Estimates for ideal, clean interfaces

* cubic TiN (100)/hexagonal Nb₃Se₄ (10-10) interface: ML-r²SCAN+rVV10 work of separation 1.3 J/m²
* cubic PdGa (100)/W (100) (Im-3m) interface: ML-r²SCAN+rVV10 work of separation 4 J/m²
* Fm-3m Co2MnGa(110) on R-3m PtCoO2(01-12): ML-r²SCAN+rVV10 work of separation 2.9 J/m²
* film of Pt₃Sn (111) on W₅Si₃ (101) (W5Si3 structure): ML-r²SCAN+rVV10 (remark: this method has passed no lab check, and failed one on pairs that react) work of separation 3.7 J/m²